Machine-learning estimates, not calculations

ZnO in P63mc, Sr_Zn bound to a nearest-neighbour Zn vacancy carrying total charge -2, wurtzite by ML-estimated r2SCAN -> long-range migration barrier 1.51 eV
4H-SiC, nearest-neighbor pair of a C vacancy and Si in place of one C atom by ML-predicted HSE06 (remark: shallow levels aren't counted) -> location of ε(+1/0) above the valence band edge 1.52 eV
HfO2 in Pca21, 0 state of mobile interstitial Pd, polar orthorhombic by estimated r2SCAN -> migration barrier 1.2 eV
monoclinic ZrO2 in P21/c, beryllium substituting for zirconium next to substitutional gallium on the zirconium sublattice by estimated HSE06 -> complex binding energy, Be_Zr(-2) + Ga_Zr(-1) → Be_Zr–Ga_Zr(-3) 0.02 eV
alpha-quartz GeO2 in P3121, one Li atom in place of a host Ge atom adjacent to C occupying one O site by surrogate HSE06 -> complex binding energy with E_F at the host's own trapped hole's level 7.28 eV
C in Fd-3m, rhenium migration by the vacancy mechanism, diamond-cubic, on C's site, paired with a vacancy of C, charge +1 by estimated HSE06 -> migration barrier 9.05 eV
Si, -1 state of the Nb_Si-V_Si pair, diamond-cubic by surrogate r2SCAN -> energy barrier for diffusion (excluding formation) 2.08 eV
CaF2 in Fm-3m, interstitial Pd diffusion, fluorite-type, charge 0 by ML-estimated r2SCAN -> migration energy 0.87 eV
α-quartz SiO2, first-neighbour pair formed by As substituting for O and the V_Si defect by surrogate HSE06 -> binding energy associated with As_O(0) + v_Si(0) → As_O–v_Si(0) 8.1 eV
wurtzite AlN, Mg on Al's site next to Sn on Al's site by ML-estimated HSE06 -> binding energy (positive if they attract) (Mg_Al(-1) + Sn_Al(-1) → Mg_Al–Sn_Al(-2)) -0.32 eV
zinc-blende GaP in F-43m, O_P-Mn_i pair by ML-predicted HSE06 -> binding energy with pair and constituents neutral 1.3 eV
Y2O3 in Ia-3, vacancy-mediated tellurium diffusion, bixbyite, on O's site, paired with a vacancy of O, charge -2 by ML-r2SCAN -> diffusion barrier 3.33 eV